Estimated by a model fitted to DFT

cubic K2Se(111) on a trigonal MgI2(0001) substrate was studied in ML-estimated r2SCAN+rVV10, where its work of interfacial separation equals 0.16 J/m². cubic LaPb3(100) on a monoclinic Ba3As14(010) substrate was studied in ML-estimated r2SCAN+rVV10 (remark: this method failed a lab check: work of separation), where its work of interfacial separation equals 0.84 J/m². Within ML-estimated r2SCAN+rVV10, hexagonal YCu5(10-10) on a hexagonal Ru(10-10) substrate is found to have a work of interfacial separation of 3.79 J/m². Within ML-estimated r2SCAN+rVV10, Ag(001) deposited on FeB-type ZrSi(111) (remark: this method has passed no lab check, and failed one on pairs that react) is found to have a work of separation (WoS) of 2.17 J/m².